These calculated values have been blurred a little, so none is exact.

The approximate HSE06 functional places the binding energy (positive = bound) for neutral pair from neutral constituents for the fluorine interstitial adjacent to a substitutional germanium impurity at the silicon site in α-quartz SiO2 (P3221, No. 154) (remark: Ge_Si–F_i can rearrange into a lower defect; F_i can rearrange into a lower defect) at 0.0 eV.
Here the binding energy (positive = bound) for neutral pair from neutral constituents for a substitutional silicon impurity at the scandium site adjacent to a substitutional silicon impurity at the scandium site in cubic Sc2O3 is given by approximate HSE06 as about 1.22 eV.
For the binding energy (positive = bound) for neutral pair from neutral constituents of a substitutional sulfur impurity at the nitrogen site adjacent to a substitutional germanium impurity at the gallium site in GaN, approximate HSE06 yields about -0.58 eV.
With approximate HSE06, the binding energy (positive = bound) for neutral pair from neutral constituents for a missing silicon atom adjacent to a substitutional phosphorus impurity at the silicon site in alpha-quartz SiO2 is 4.99 eV.
As for Ga on Hf's site next to N on O's site in HfZrO4 (Pc, an ordered alloy), the binding energy (positive = bound) for neutral pair from neutral constituents with approximate HSE06 comes out at 1.5 eV.
For the binding energy (positive = bound) for neutral pair from neutral constituents of a substitutional phosphorus impurity at the tellurium site adjacent to a substitutional aluminum impurity at the zinc site in ZnTe, approximate HSE06 yields 2.8 eV.
Using approximate HSE06, we find that the binding energy (positive = bound) for neutral pair from neutral constituents for a substitutional phosphorus impurity at the nitrogen site adjacent to a substitutional aluminum impurity at the gallium site in GaN is -0.15 eV.
According to approximate HSE06, the binding energy (positive = bound) for neutral pair from neutral constituents for a substitutional yttrium impurity at the hafnium site adjacent to a substitutional titanium impurity at the hafnium site in ZrHfO4 (Pc, No. 7, modeled as an ordered alloy) equals 0.27 eV.
For a system consisting of P on Te's site next to P on Te's site in zinc-blende CdTe (F-43m) (remark: the host may rearrange around P_Te–P_Te(0)), the approximate HSE06 binding energy (positive = bound) for neutral pair from neutral constituents is 0.2 eV.
We report the approximate HSE06 binding energy (positive = bound) for neutral pair from neutral constituents for the hydrogen interstitial adjacent to the hydrogen interstitial in theta-Al2O3 (C2/m, No. 12) as about 3.9 eV.
